# A fitted model's guesses (not simulated directly)

Sr(001) deposited on B-terminated ScB2(11−21) (aluminium diboride type) was studied in ML-r2SCAN+rVV10 (remark: this method failed a lab check), where its separation work equals 2.24 J m⁻².
Within ML-r2SCAN+rVV10, Re(0001) deposited on WO3(001) (monoclinic tungsten trioxide type) (remark: this method failed a lab check) is found to have a separation work of 1.21 J m⁻².